Machine-learning estimates, not calculations

1. 3C-SiC, single Zn atom replacing Si paired with a vacant Si site at nearest-neighbour distance: estimated HSE06 energy released by the reaction Zn_Si(0) + v_Si(+1) → Zn_Si–v_Si(+1) 0.8 eV